Source of all values: a machine-learned model estimating the named method's output, not calculations or measurements. Some random noise has been added.

Estimated r2SCAN predicts the dopant segregation energy (best interface site relative to the semiconductor interior, negative if the interface is preferred) for gallium substituting for Si at the plane of contact between HfGe (FeB type) and Si(110) (remark: an idealized interface) to be -0.89 eV.
For a system consisting of a P atom occupying an O lattice site neighboring a Te atom occupying an O lattice site in MgO (magnesium oxide) (Fm-3m), the estimated HSE06 binding energy Eb (positive means attraction) for neutral pair from neutral constituents is 0.3 eV.
Density functional theory with estimated r²SCAN+rVV10 puts the interfacial work of separation (both surfaces relaxed, impurity retained by the one that binds it more strongly) for an overlayer of CoAl(110) on rhombohedral MoB2-structured MoB₂(101̄4) with phosphorus at a dose of 1.3e15 cm^-2 at the buried interface (remark: this method has passed no lab check, and failed one on pairs that react) at 1.9 J/m2.
The estimated HSE06 number for the stepwise interstitial binding energy of the defect in diamond cubic silicon (Fd-3m, #227) made by adding an extra iron atom between lattice sites to a vacancy decorated with three As on adjacent substitutional sites (remark: all defects neutral) is about 3.1 eV.
Within the estimated r2SCAN approximation, the interfacial segregation energy for one copper atom in an interstitial position in the interfacial region of YZn/Si(110) (remark: an idealized interface) takes the value -1.4 eV.
The estimated r²SCAN+rVV10 value of the separation energy per unit area (after relaxation, impurity kept on the side that minimizes the energy) for an overlayer of Pb(111) on B-terminated aluminium diboride-structured TaB₂(0001) with 4.0 atoms/nm² of hydrogen at the buried interface (remark: this method has passed no lab check, and failed one on pairs that react) is 0.9 J/m2.
